Compound; Space group; Method; Elastic constant (C44) [GPa]
KNi2Ti2; No. 139; ML-r2SCAN meta-GGA; 19
SrNbRh6; No. 123; ML-r2SCAN meta-GGA; 100
La31Hf2Sc6Ni3; No. 160; ML-r2SCAN meta-GGA; 17
V6TiPt; No. 38; ML-r2SCAN meta-GGA; 60
La2Al2In; C2/c; ML-r2SCAN meta-GGA; 37
Hf3C2; Fddd; ML-r2SCAN meta-GGA; 119
Y2Te3; No. 167; ML-r2SCAN+rVV10; 22
AlCoMo; C2/m; ML-r2SCAN meta-GGA; 121
Mg6InAl; No. 123; ML-r2SCAN meta-GGA; 26
Sr4S3; No. 166; ML-r2SCAN+rVV10; 19
Ti3Ni4Al2; No. 164; ML-r2SCAN meta-GGA; 42
Eu2SF2; No. 12; ML-r2SCAN+rVV10; 33
Nb5Al2V10Si; No. 166; ML-r2SCAN meta-GGA; 58
Hf4Cr3Te3Pd3Se10; No. 65; ML-r2SCAN+rVV10; 17
C18H28Br2O2; No. 2; ML-r2SCAN+rVV10; 7
Sb3Cr; No. 194; ML-r2SCAN meta-GGA; 28
HfNi6As; No. 123; ML-r2SCAN meta-GGA; 98
Na3Tl3CdCl8; No. 64; ML-r2SCAN+rVV10; 11
MnSb4S7; No. 12; ML-r2SCAN+rVV10; 18
SrSiP2; No. 122; ML-r2SCAN meta-GGA; 32
K3ReO2(CN)4; No. 2; ML-r2SCAN meta-GGA; 9
TmAl5BiSb3O18; No. 44; ML-r2SCAN meta-GGA; 120
Ni3CSi; No. 63; ML-r2SCAN meta-GGA; 79
Sc2PdZn2; P4/mbm; ML-r2SCAN meta-GGA; 51